Task: estimate the ML-HSE06 hybrid DFT result for lithium molybdenum sulfide (Li₂Mo₃S₄) (P1).
Answer: predicted minimum direct energy gap 2.3 eV

Q: What does ML-r2SCAN meta-GGA give for WTeO6 (Amm2)?
A: The predicted minimum direct energy gap is 2.2 eV.

Q: What does ML-HSE06 hybrid DFT give for magnesium vanadium arsenide (Mg₂VAs₃) (Cmc2₁)?
A: The predicted minimum direct energy gap is 1.4 eV.

Q: What does ML-r2SCAN meta-GGA give for Rb₃Sb₃Se₃Te₉Y₄ (P2₁/m)?
A: The predicted minimum direct energy gap is 1.1 eV.

Q: What does ML-r2SCAN+rVV10 give for KBiCl4 (C2/c)?
A: The predicted minimum direct energy gap is 4.2 eV.

Task: estimate the ML-HSE06 hybrid DFT result for In₄P₄Te₅Zn₅ (Cmc2₁).
Answer: predicted minimum direct energy gap 1.4 eV

Task: estimate the ML-r2SCAN+U result for F₅NpORb₂ (Cmcm).
Answer: predicted minimum direct energy gap 2.1 eV

Task: estimate the ML-HSE06 hybrid DFT result for Sr2AgInP2H2 (Pmna).
Answer: predicted minimum direct energy gap 1.7 eV

Task: estimate the ML-HSE06 hybrid DFT result for silver tantalum selenide (Ag₃TaSe₄) (P2₁2₁2).
Answer: predicted minimum direct energy gap 2.5 eV

Task: estimate the ML-r2SCAN+rVV10 result for C₈H₂₀N₁₄Zn (P1̄).
Answer: predicted minimum direct energy gap 4.0 eV

Q: What does ML-r2SCAN meta-GGA give for gadolinium neptunium oxide (Gd₆NpO₁₂) (R3̄)?
A: The predicted minimum direct energy gap is 2.0 eV.

Q: What does ML-HSE06 hybrid DFT give for gadolinium manganese tin oxide (Gd₂MnSnO₆) (R3̄)?
A: The predicted minimum direct energy gap is 3.4 eV.

Task: estimate the ML-r2SCAN meta-GGA result for GdH₃LuS₃Sc (Imm2).
Answer: predicted minimum direct energy gap 2.0 eV

Task: estimate the ML-HSE06 hybrid DFT result for Ba3Sc(BO3)3 (R-3).
Answer: predicted minimum direct energy gap 6.4 eV

Q: What does ML-HSE06 hybrid DFT give for Li2TaNbS4 (P-6m2)?
A: The predicted minimum direct energy gap is 1.8 eV.

Task: estimate the ML-HSE06 hybrid DFT result for potassium calcium protactinium telluride (K₃Ca₂PaTe₆) (C2/m).
Answer: predicted minimum direct energy gap 2.3 eV